orthorhombic CoAsGaO$_{4}$ in Imma, at 300 K by ML-r2SCAN+U -> κ$_{L}$ (isotopically pure) 8.6 W m⁻¹ K⁻¹
trigonal InSbSeS$_{2}$ in P-31m, at 300 K by ML-r2SCAN+rVV10 -> κ$_{L}$ (isotopically pure) 1.88 W m⁻¹ K⁻¹
tetragonal MgAl$_{2}$SnSb$_{4}$ in I-4 by ML-r2SCAN+rVV10 -> r2SCAN-BTE orientationally averaged lattice thermal conductivity at 300 K in the isotopically pure limit 14.5 W m⁻¹ K⁻¹
monoclinic Zn$_{3}$Te$_{2}$Se in Cc, at 300 K by ML-r2SCAN+rVV10 -> κ$_{L}$ (isotopically pure) 11.7 W m⁻¹ K⁻¹
cubic Sc$_{3}$Al$_{5}$O$_{12}$ in Ia-3d, at 300 K by ML-r2SCAN meta-GGA -> κ$_{L}$ (isotopically pure) 5.3 W m⁻¹ K⁻¹
Na3As in Fm-3m, temperature: 300 by ML-r2SCAN meta-GGA -> r2SCAN-BTE orientationally averaged lattice thermal conductivity at 300 K in the isotopically pure limit 1.08 W m⁻¹ K⁻¹
Sr3Ga4O9 in P-1, temperature: 300 by ML-r2SCAN meta-GGA -> r2SCAN-BTE orientationally averaged lattice thermal conductivity at 300 K in the isotopically pure limit 2.10 W m⁻¹ K⁻¹
rhombohedral ZnBeS$_{2}$ in R3m, at 300 K by ML-r2SCAN+rVV10 -> κ$_{L}$ (isotopically pure) 29.6 W m⁻¹ K⁻¹
monoclinic KLaGeS$_{4}$ in P2$_{1}$, at 300 K by ML-r2SCAN+rVV10 -> κ$_{L}$ (isotopically pure) 0.81 W m⁻¹ K⁻¹
rhombohedral BiFe(BO$_{3}$)$_{2}$ in R-3, at 300 K by ML-r2SCAN+U -> κ$_{L}$ (isotopically pure) 5.0 W m⁻¹ K⁻¹
BiIn4Sb3O16 in P-1 by ML-r2SCAN+rVV10 -> r2SCAN-BTE orientationally averaged lattice thermal conductivity at 300 K in the isotopically pure limit 8.7 W m⁻¹ K⁻¹
monoclinic LiAl$_{2}$AgGeBi$_{2}$Se$_{8}$ in P2$_{1}$/c, at 300 K by ML-r2SCAN meta-GGA -> κ$_{L}$ (isotopically pure) 0.60 W m⁻¹ K⁻¹
K2Li2ThS4 in C2/c, at 300 K by ML-r2SCAN meta-GGA -> κ$_{L}$ (isotopically pure) 1.80 W m⁻¹ K⁻¹
BaBi2Te4 in R-3m, at 300 K by ML-r2SCAN+rVV10 -> κ$_{L}$ (isotopically pure) 1.45 W m⁻¹ K⁻¹
Ba2NaRhH6 in P-3m1, at 300 K by ML-r2SCAN meta-GGA -> κ$_{L}$ (isotopically pure) 3.6 W m⁻¹ K⁻¹
trigonal Mg$_{2}$CdAs$_{2}$ in P3m1, temperature: 300 by ML-r2SCAN meta-GGA -> r2SCAN-BTE orientationally averaged lattice thermal conductivity at 300 K in the isotopically pure limit 1.20 W m⁻¹ K⁻¹